ML-r2SCAN meta-GGA gives glassy Co0.49Ni0.32P0.19 (remark: a learned potential made the glass) an energy of formation from the elements of -0.13 eV per atom.